Surrogate-model predictions

| compound | functional | remark | ideal work of separation (W_sep) [J m⁻²] |
|---|---|---|---|
| Fm-3m Pt(100) on Pm-3m YbIn(100) | ML-r2SCAN+rVV10 | - | 3.99 |
| film of rhombohedral perovskite LaCuO3(10-14) on tetragonal TiGa3(112) | ML-r2SCAN+rVV10 | - | 3.06 |
| film of CrB-type NiB(111) on δ-TaNi3(010) | ML-r2SCAN+rVV10 | - | 4.51 |
| film of hexagonal PdTe(0001) on K2NiF4-type Ba2ZrS4(001) | ML-r2SCAN+rVV10 | this method failed a lab check: work of separation | 0.91 |